Surrogate-model predictions

* polar orthorhombic HfO2, 1NN complex of the Zr-on-Hf substitution with an extra H atom between lattice sites: ML-predicted HSE06 charge-neutral pair binding energy 0.1 eV
* 4H-SiC, complex of silver at a silicon site and beryllium substituting for silicon: ML-predicted HSE06 (remark: shallow levels aren't counted) ε(-2/-3) measured down from the conduction band edge 1.3 eV